Properties predicted by machine learning for possibly hypothetical materials (not simulated directly).

When In0.8125Ga0.1875As/In0.6875Al0.3125As on GaAs0.3125Sb0.6875(001) is calculated with ML-HSE06 + spin-orbit coupling (remark: this method failed a lab check), the electron barrier from the first layer into the second is 0.40 eV.
We ran ML-r2SCAN+rVV10 on a-Sr4Si21Te34S41 (at.%) (remark: a learned potential made the glass) and found that its density is 3.48 g/cm³.
We ran ML-r2SCAN+rVV10 on Dy6SbSi2 in Immm, #71 and found that its shear modulus is 42.1 GPa.
When Sr2MgAlB3O9 in P63/m, #176 is calculated with ML-HSE06, the predicted band gap is 7.04 eV.